Surrogate-model predictions

Formula	System	Theory	Result
monoclinic hafnium dioxide	pair made of substitutional Mg on the Hf site and substitutional B on the Hf site	ML-estimated HSE	E_bind (positive if bound) for (B_Hf-Mg_Hf)^{-} from B_Hf^{-} + Mg_Hf^{0} 1.28 eV
4H-carborundum	pair made of substitutional N on the Si site and substitutional As on the Si site	ML-predicted HSE	E_bind (positive if bound) for (As_Si-N_Si)^{0} from As_Si^{+} + N_Si^{-} 0.89 eV